# Surrogate-model predictions for possibly hypothetical materials

When monoclinic CsS2Si [C2/m] is calculated with ML-HSE06, the predicted band gap is 3.6 eV. We ran ML-HSE06 on trigonal Bi2O9Sr3Th [P-3m1] and found that its predicted band gap is 0.0 eV. We ran ML-HSE06 on triclinic B8O24RhSc7 [P1] and found that its predicted band gap is 3.9 eV. When triclinic CsF5OTe [P1] is calculated with ML-evGW0, the predicted band gap is 8.0 eV.